Surrogate-model predictions (not first-principles results)

ML-r²SCAN+rVV10 gives monoclinic ordered PbS0.5Se1.5 (space group Pm, no. 6) (at 300 K) an isotopically pure lattice thermal conductivity of 1.34 W/(m K).
ML-r²SCAN+U predicts that hexagonal MnScO3 (at 300 K) has an isotopically pure lattice thermal conductivity of 9.1 W/(m K).
ML-r²SCAN+U predicts that orthorhombic Sc3VO6 (space group Cmc21, no. 36) (at 300 K) has an isotopically pure lattice thermal conductivity of 4.6 W/(m K).
ML-r²SCAN+rVV10 gives tetragonal Pa4Al2Ga3AsO18 (space group I4cm, no. 108) a mean lattice thermal conductivity with one isotope of each element at 300 K by the Boltzmann equation in r2SCAN of 3.5 W/(m K).
ML-r²SCAN+rVV10 gives CdAl2SnP4 (space group I-4) (temperature: 300) a mean lattice thermal conductivity with one isotope of each element at 300 K by the Boltzmann equation in r2SCAN of 20.6 W/(m K).
ML-r2SCAN meta-GGA gives orthorhombic ZnDy2Te4 (space group Pnma, no. 62) (temperature: 300) a mean lattice thermal conductivity with one isotope of each element at 300 K by the Boltzmann equation in r2SCAN of 1.91 W/(m K).
ML-r2SCAN meta-GGA gives monoclinic NiAl4O7 (space group C2/c, no. 15) (at 300 K) an isotopically pure lattice thermal conductivity of 11.5 W/(m K).
ML-r2SCAN meta-GGA predicts that monoclinic Mn2Tl2FeGeO6 (space group C2, no. 5) (at 300 K) has an isotopically pure lattice thermal conductivity of 0.83 W/(m K).
ML-r²SCAN+rVV10 gives monoclinic Cd4SbTe2Br (space group P21, no. 4) (temperature: 300) a mean lattice thermal conductivity with one isotope of each element at 300 K by the Boltzmann equation in r2SCAN of 0.78 W/(m K).
ML-r²SCAN+U predicts that InTi2TaO6 (space group C2/m) (at 300 K) has an isotopically pure lattice thermal conductivity of 3.6 W/(m K).
ML-r²SCAN+rVV10 predicts that monoclinic ScPSe4 (space group C2/m, no. 12) (at 300 K) has an isotopically pure lattice thermal conductivity of 1.84 W/(m K).
ML-r2SCAN meta-GGA gives rhombohedral Zn2Ba(OH)6 (space group R-3, no. 148) (at 300 K) an isotopically pure lattice thermal conductivity of 1.96 W/(m K).
ML-r²SCAN+rVV10 gives monoclinic Ca3Zn4Cd2Se9 (space group Cc, no. 9) (temperature: 300) a mean lattice thermal conductivity with one isotope of each element at 300 K by the Boltzmann equation in r2SCAN of 0.95 W/(m K).
ML-r2SCAN meta-GGA predicts that AlTl2Ag3Te6 (space group I-42d) (temperature: 300) has a mean lattice thermal conductivity with one isotope of each element at 300 K by the Boltzmann equation in r2SCAN of 0.60 W/(m K).
ML-r2SCAN meta-GGA predicts that tetragonal Ba3SiTeSe4 (space group I4/mcm, no. 140) (at 300 K) has an isotopically pure lattice thermal conductivity of 0.63 W/(m K).
ML-r2SCAN meta-GGA predicts that monoclinic BaAl2Si2 (space group P21/c, no. 14) (at 300 K) has an isotopically pure lattice thermal conductivity of 3.7 W/(m K).
ML-r2SCAN meta-GGA predicts that monoclinic Ca3Cd2Ni2Pt3O10 (space group P2/m, no. 10) has a mean lattice thermal conductivity with one isotope of each element at 300 K by the Boltzmann equation in r2SCAN of 6.1 W/(m K).
ML-r2SCAN meta-GGA predicts that hexagonal strontium dialuminate (SrAl4O7) (space group P63/m, no. 176) (at 300 K) has an isotopically pure lattice thermal conductivity of 9.6 W/(m K).
ML-r2SCAN meta-GGA gives monoclinic TlGaF4 (space group C2/c, no. 15) a mean lattice thermal conductivity with one isotope of each element at 300 K by the Boltzmann equation in r2SCAN of 1.17 W/(m K).
ML-r2SCAN meta-GGA predicts that orthorhombic K2Sc4O7 (space group Fdd2, no. 43) (temperature: 300) has a mean lattice thermal conductivity with one isotope of each element at 300 K by the Boltzmann equation in r2SCAN of 3.3 W/(m K).
ML-r2SCAN meta-GGA gives triclinic Be8Cd6Te9S3O2 (space group P1, no. 1) (temperature: 300) a mean lattice thermal conductivity with one isotope of each element at 300 K by the Boltzmann equation in r2SCAN of 4.0 W/(m K).
ML-r2SCAN meta-GGA gives orthorhombic BaGa2B2O7 (space group Cmcm, no. 63) a mean lattice thermal conductivity with one isotope of each element at 300 K by the Boltzmann equation in r2SCAN of 3.6 W/(m K).
ML-r²SCAN+rVV10 predicts that tetragonal ZnIn2SiAs4 (space group I-4, no. 82) (temperature: 300) has a mean lattice thermal conductivity with one isotope of each element at 300 K by the Boltzmann equation in r2SCAN of 14.2 W/(m K).
ML-r²SCAN+U gives trigonal SmCrTeO6 (space group P-31c, no. 163) (at 300 K) an isotopically pure lattice thermal conductivity of 9.8 W/(m K).
ML-r²SCAN+rVV10 gives orthorhombic Mg4NiTe4 (space group Pmn21, no. 31) (at 300 K) an isotopically pure lattice thermal conductivity of 4.1 W/(m K).
ML-r2SCAN meta-GGA predicts that triclinic BaSrAs2P2S8 (space group P1, no. 1) (temperature: 300) has a mean lattice thermal conductivity with one isotope of each element at 300 K by the Boltzmann equation in r2SCAN of 0.62 W/(m K).
ML-r2SCAN meta-GGA predicts that rhombohedral CeMgZr3N6 (space group R3m, no. 160) (at 300 K) has an isotopically pure lattice thermal conductivity of 7.5 W/(m K).
ML-r2SCAN meta-GGA gives rhombohedral Y14H3O14F11 (space group R3, no. 146) (at 300 K) an isotopically pure lattice thermal conductivity of 3.23 W/(m K).
ML-r²SCAN+rVV10 gives orthorhombic BaIn2Se4 (space group Cccm, no. 66) (at 300 K) an isotopically pure lattice thermal conductivity of 2.03 W/(m K).
ML-r2SCAN meta-GGA predicts that orthorhombic NdTiTaO6 (space group Pna21, no. 33) has a mean lattice thermal conductivity with one isotope of each element at 300 K by the Boltzmann equation in r2SCAN of 4.7 W/(m K).
ML-r2SCAN meta-GGA predicts that orthorhombic Tl2Ca3O6 (space group Pbam, no. 55) (at 300 K) has an isotopically pure lattice thermal conductivity of 2.96 W/(m K).
ML-r²SCAN+rVV10 predicts that K4ZnP2 (space group R-3m) has a mean lattice thermal conductivity with one isotope of each element at 300 K by the Boltzmann equation in r2SCAN of 1.73 W/(m K).